Crystal & Theory & Remark & Vth shift [V] \\
\hline
amorphous SiO2/HfO2 stack with an oxide layer whose cations are 75% niobium and 25% silver & ML-r2SCAN & a learned potential made the glass; this method failed a lab check; the HfO2 is largely crystalline & -0.443 \\
amorphous SiO2/HfO2 with an oxide layer of 75% Dy and 25% Te & ML-r2SCAN & a learned potential made the glass; this method failed a lab check; the HfO2 is largely crystalline & -0.418 \\
amorphous SiO2/HfO2 with an oxide layer of 75% Be and 25% P & ML-r2SCAN & a learned potential made the glass; this method failed a lab check; the HfO2 is largely crystalline & 0.016 \\
amorphous SiO2/HfO2 with an oxide layer of 50% Ba and 50% Sr & ML-r2SCAN & a learned potential made the glass; this method failed a lab check; the HfO2 is largely crystalline & -1.289 \\